Rough figures, taken from calculations and perturbed at random

approximate HSE06 gives Ga on Si's site in 4H-SiC an energy of the 0/-1 transition below the conduction band bottom of 2.85 eV.
approximate HSE06 gives the Al_Hf-V_O complex in Hf0.5Zr0.5O2 in hafnia's polar orthorhombic form, with Hf and Zr in alternate (001) planes a CBM-referenced depth of ε(-1/-3) of -0.48 eV.
approximate HSE06 gives a complex of a single In atom replacing Sn and In substituting for Sn at nearest-neighbour separation in litharge-type SnO a -1/-2 thermodynamic level below the CBM of 0.14 eV.
approximate HSE06 predicts that aluminum at a zinc site next to a vacant zinc site in crystalline InGaZnO4, with Ga and Zn ordered in rows (remark: the host may rearrange around Al_Zn–v_Zn(+2); a lower state of Al_Zn–v_Zn(+2) may be missing) has a charge transition level (+2/-1) below the conduction band minimum of 2.59 eV.
approximate HSE06 gives substitutional Se on the Si site with the In_Si substitutional defect as its nearest neighbour in silicon (remark: at or just beyond a band edge in HSE06) a E_C − ε(0/-1) of -0.1 eV.
approximate HSE06 predicts that the first-neighbour pair formed by the Mg-on-Al substitution and a single Li atom replacing Al in w-AlN has a ε(0/-1) measured down from the conduction band edge of 5.04 eV.
approximate HSE06 predicts that In on the Ga sublattice paired with Be occupying one Ga site at nearest-neighbour distance in β-Ga2O3 has an energy of the +1/0 transition below the conduction band bottom of 3.59 eV.